Estimates for ideal, clean interfaces

P4/mmm NbRu(101) on Pm-3m LaZn(111) | ML-estimated r2SCAN+rVV10 | W_sep 2.94 J/m²
Fm-3m Ag(110) on top of P-3m1 SrMg2As2(10-11) | ML-estimated r2SCAN+rVV10 (remark: this method failed a lab check: work of separation) | W_sep 1.31 J/m²
P4_2/mnm Ti2N(210) on top of Fm-3m Fe3Al(100) | ML-estimated r2SCAN+rVV10 | W_sep 4.33 J/m²
Pm-3m LaMg(110) on top of Im-3m Ta(100) | ML-estimated r2SCAN+rVV10 | W_sep 2.79 J/m²
Im-3m Ta(110) on top of Fd-3m Bi2Ru2O7(111) | ML-estimated r2SCAN+rVV10 | W_sep 4.93 J/m²
P-3m1 Cs2PtC2(10-10) on top of F-43m CuCl(110) | ML-estimated r2SCAN+rVV10 | W_sep 0.47 J/m²
R-3m Ti8C5(01-12) on top of Pm-3m Ti3InN(100) | ML-estimated r2SCAN+rVV10 | W_sep 4.69 J/m²
P63/mmc AgCoO2(10-10) on F-43m CdS(110) | ML-estimated r2SCAN+rVV10 | W_sep 0.85 J/m²
P6_3/mmc BN(0001) on top of Pm-3m UO3(110) | ML-estimated r2SCAN+rVV10 | W_sep 0.29 J/m²
Fd-3m LuIr2(111) on Pm-3m ErMg(110) | ML-estimated r2SCAN+rVV10 | W_sep 3.9 J/m²
Cmcm TaB(001) on top of P4/nmm BaHCl(101) | ML-estimated r2SCAN+rVV10 (remark: this method failed a lab check: work of separation) | W_sep 1.33 J/m²
R-3c Al2O3(0001) on top of Fm-3m Mg2Sn(111) | ML-estimated r2SCAN+rVV10 | W_sep 2.12 J/m²
Pnma TiSi(110) on top of Pm-3m NbO(110) | ML-estimated r2SCAN+rVV10 | W_sep 2.61 J/m²
Pm-3m ScRh3(111) on P-3m1 SrZn2As2(0001) | ML-estimated r2SCAN+rVV10 (remark: this method failed a lab check: work of separation) | W_sep 2.3 J/m²
Fm-3m SrO(100) on Cmcm CaPtO3(110) | ML-estimated r2SCAN+rVV10 | W_sep 1.13 J/m²
Fm-3m Co2FeAl(111) on Pbcn W2C(101) | ML-estimated r2SCAN+rVV10 | W_sep 5.04 J/m²
Pm-3m Ni3Si(100) on top of Pm-3m MgAg(110) | ML-estimated r2SCAN+rVV10 | W_sep 3.23 J/m²
R-3m Y2C(10-14) on top of I4/mmm MoSi2(001) | ML-estimated r2SCAN+rVV10 | W_sep 3.11 J/m²
WO2(100)/Ba(110) interface | ML-estimated r2SCAN+rVV10 (remark: this method has passed no lab check, and failed one on pairs that react) | W_sep 1.63 J/m²
P4/nmm NdSF(001) on top of C2/m In2Si2O7(110) | ML-estimated r2SCAN+rVV10 | W_sep 0.98 J/m²
R-3m NaScO2(0001) on Fm-3m HfO2(111) | ML-estimated r2SCAN+rVV10 | W_sep 0.53 J/m²
Pd(111) on Sr-ended SrHfO3(010) (orthorhombic perovskite structure) | ML-estimated r2SCAN+rVV10 (remark: this method failed a lab check: a work of adhesion's change between two substrates) | W_sep 1.18 J/m²
C2/m Al2O3(100) on R-3m Ba3Nb2O8(01-15) | ML-estimated r2SCAN+rVV10 | W_sep 1.14 J/m²
Pm-3m SmRh(110) on top of P4/mbm Nb3Si2(100) | ML-estimated r2SCAN+rVV10 | W_sep 3.24 J/m²